Machine-learning estimates for real and hypothetical materials

compound; symmetry; theory; result
Ni3Sb4U3; P1; ML-r2SCAN meta-GGA; m_h* 3.9 m_0
C11H12F6; P-1; ML-r2SCAN+rVV10; m_h* 9.7 m_0
C5H12ClGaO; P2_1/c; ML-r2SCAN+rVV10, averaged at 300 K; avg. m_h* 8.8 m_0
Cs3I7Sr2; I4/mmm; ML-r2SCAN+rVV10; m_h* 3.4 m_0
Mg2CdTeSe2; P63mc; ML-r2SCAN+rVV10; m_h* 0.95 m_0
BrCaCl2K; P4/mmm; ML-r2SCAN+rVV10; m_h* 2.02 m_0
Cs6H19NpRe2; C2; ML-r2SCAN meta-GGA; m_h* 35 m_0
CsH4Ti; C2/c; ML-r2SCAN meta-GGA; m_h* 6.8 m_0
C8H14CdO12; P-1; ML-r2SCAN+rVV10; m_h* 7.6 m_0
IrPO4; Pna21; ML-r2SCAN meta-GGA; m_h* 3.8 m_0
SrCd2Br6·8H2O; P2_12_12; ML-r2SCAN+rVV10; m_h* 4.7 m_0
CaCoO4Y; Aem2; ML-r2SCAN+U; m_h* 5.3 m_0
Ga4Mn3O24W3Y2; Pc; ML-r2SCAN+U+rVV10; m_h* 6.9 m_0
AtBaBiO2; Cmcm; ML-r2SCAN+rVV10; m_h* 1.65 m_0
Ag2CdGeSTe3; Cm; ML-r2SCAN+rVV10; m_h* 0.48 m_0
As4Li3O16Zn; P-1; ML-r2SCAN meta-GGA; m_h* 8.7 m_0